Q: What does ML-r2SCAN with HSE06 band edges give for interstitial H in Mg3H4O [P-3m1] (in the growth that favours it most) (remark: further charges may be stable)?
A: The defect formation enthalpy with the Fermi energy at midgap is 1.27 eV.

Q: What does ML-r²SCAN give for the (100) surface plane of Bi4MgPd6Rh4Si16 [P-1]?
A: The surface energy γ is 0.95 J/m^2.